Crystal	Symmetry	System	Functional	Remark	Result
monoclinic CeSe6Sr2Te	P21/c	-	ML-r²SCAN+U	-	predicted band gap 0.63 eV
Ir(001) bonded to zinc blende-type BN(110)	-	-	ML-r²SCAN+rVV10 with HSE06 band edges	-	electron barrier 3.45 eV
Sr4CeO6	R-3c	at 300 K	ML-r²SCAN+U	-	isotopically pure lattice thermal conductivity 2.26 W/(m K)
triclinic BaCr2GeMn4S10	P1	-	ML-DFT (r2SCAN)	-	predicted band gap 0.44 eV
film of hcp Os(0001) on cubic ZnF2(110)	-	-	ML-r²SCAN+rVV10 with HSE06 band edges	this method failed a lab check	electron barrier 1.95 eV
triclinic HfO7Sr3Ti	P-1	-	ML-G0W0 with spin-orbit coupling	-	predicted band gap 4.61 eV
monoclinic AuMg5Zn6	C2/m	-	ML-DFT (r2SCAN)	-	plasma frequency 7.08 eV
hexagonal NiPt2Sn3Ta3	P-62m	-	ML-DFT (r2SCAN)	-	formation energy -0.25 eV per atom